monolayer Bi2Te3 on Rh(111) by ML-r2SCAN+rVV10 with HSE06 band edges (remark: this method failed a lab check) → n-type barrier height -0.59 eV
ZrS$_{2}$ monolayer on a TiS$_{2}$ electrode by ML-r2SCAN+rVV10 with HSE06 band edges (remark: this method failed a lab check) → n-type barrier height 0.86 eV
WSi$_{2}$N$_{4}$ monolayer on a Pd(111) electrode by ML-r2SCAN+rVV10 with HSE06 band edges (remark: this method failed a lab check) → n-type barrier height 1.34 eV
SnSe$_{2}$ monolayer on an AuAl$_{2}$(111) electrode by ML-r2SCAN+rVV10 with HSE06 band edges (remark: this method failed a lab check) → n-type barrier height 0.07 eV
ZrNCl monolayer on a CoSi$_{2}$(110) electrode by ML-r2SCAN+rVV10 with HSE06 band edges (remark: this method failed a lab check) → n-type barrier height 0.34 eV
SnO monolayer on a Cu(111) electrode by ML-r2SCAN+rVV10 with HSE06 band edges (remark: this method failed a lab check) → n-type barrier height 1.47 eV
phosphorene monolayer on a Mo(111) electrode by ML-r2SCAN+rVV10 with HSE06 band edges (remark: this method failed a lab check) → n-type barrier height 0.85 eV
monolayer InSe on RuAl(110) by ML-r2SCAN+rVV10 with HSE06 band edges (remark: this method failed a lab check) → n-type barrier height 0.84 eV
α-In$_{2}$Se$_{3}$ monolayer (tetrahedral In down) on a Ru(0001) electrode by ML-r2SCAN+rVV10 with HSE06 band edges (remark: this method failed a lab check) → n-type barrier height 0.15 eV
monolayer antimonene on Au(110) by ML-r2SCAN+rVV10 with HSE06 band edges (remark: this method failed a lab check) → n-type barrier height 0.73 eV
monolayer phosphorene on NbN(100) by ML-r2SCAN+rVV10 with HSE06 band edges (remark: this method failed a lab check) → n-type barrier height 0.16 eV
ZrSe$_{3}$ monolayer on a Mg(10$\bar{1}$0) electrode by ML-r2SCAN+rVV10 with HSE06 band edges (remark: this method failed a lab check) → n-type barrier height 0.17 eV
monolayer WSe2 on HfN(100) by ML-r2SCAN+rVV10 with HSE06 band edges (remark: this method failed a lab check) → n-type barrier height 0.42 eV
h-BN monolayer on a RuO$_{2}$(110) electrode by ML-r2SCAN+rVV10 with HSE06 band edges (remark: this method failed a lab check) → n-type barrier height 3.92 eV
MoS$_{2}$ monolayer on an Y(0001) electrode by ML-r2SCAN+rVV10 with HSE06 band edges (remark: this method failed a lab check) → n-type barrier height 0.53 eV
BiOI monolayer on an In(101) electrode by ML-r2SCAN+rVV10 with HSE06 band edges (remark: this method failed a lab check) → n-type barrier height -0.44 eV
arsenene monolayer on a Fe(110) electrode by ML-r2SCAN+rVV10 with HSE06 band edges (remark: this method failed a lab check) → n-type barrier height 0.79 eV
monolayer Bi2Se3 on RuO2(110) by ML-r2SCAN+rVV10 with HSE06 band edges (remark: this method failed a lab check) → n-type barrier height -0.09 eV
MoSSe monolayer (Se side down) on a ZrSiSe electrode by ML-r2SCAN+rVV10 with HSE06 band edges (remark: this method failed a lab check) → n-type barrier height 1.35 eV
monolayer arsenene on Tl(10-10) by ML-r2SCAN+rVV10 with HSE06 band edges (remark: this method failed a lab check) → n-type barrier height 0.52 eV
antimonene monolayer on an Ir(100) electrode by ML-r2SCAN+rVV10 with HSE06 band edges (remark: this method failed a lab check) → n-type barrier height 1.00 eV
WSSe monolayer (Se side down) on a CoSi$_{2}$(111) electrode by ML-r2SCAN+rVV10 with HSE06 band edges (remark: this method failed a lab check) → n-type barrier height 1.68 eV
monolayer MoSSe (S side down) on NiTe2 by ML-r2SCAN+rVV10 with HSE06 band edges (remark: this method failed a lab check) → n-type barrier height 0.40 eV
MoSe$_{2}$ monolayer on an Y(10$\bar{1}$0) electrode by ML-r2SCAN+rVV10 with HSE06 band edges (remark: this method failed a lab check) → n-type barrier height 0.83 eV
monolayer SnS on IrO2(110) by ML-r2SCAN+rVV10 with HSE06 band edges (remark: this method failed a lab check) → n-type barrier height 1.14 eV
monolayer HfSe2 on Ca2N by ML-r2SCAN+rVV10 with HSE06 band edges (remark: this method failed a lab check) → n-type barrier height 0.07 eV
WSi$_{2}$N$_{4}$ monolayer on a Pt$_{3}$Sn(111) electrode by ML-r2SCAN+rVV10 with HSE06 band edges (remark: this method failed a lab check) → n-type barrier height 1.56 eV
ZrSe$_{3}$ monolayer on a Cd(0001) electrode by ML-r2SCAN+rVV10 with HSE06 band edges (remark: this method failed a lab check) → n-type barrier height 0.38 eV
phosphorene monolayer on a PtTe$_{2}$ electrode by ML-r2SCAN+rVV10 with HSE06 band edges (remark: this method failed a lab check) → n-type barrier height 0.53 eV
phosphorene monolayer on a MoSi$_{2}$(110) electrode by ML-r2SCAN+rVV10 with HSE06 band edges (remark: this method failed a lab check) → n-type barrier height 0.50 eV
ZrNCl monolayer on a RhTe$_{2}$ electrode by ML-r2SCAN+rVV10 with HSE06 band edges (remark: this method failed a lab check) → n-type barrier height 0.50 eV
monolayer MoSSe (Se side down) on Ti2CCl2 by ML-r2SCAN+rVV10 with HSE06 band edges (remark: this method failed a lab check) → n-type barrier height 1.10 eV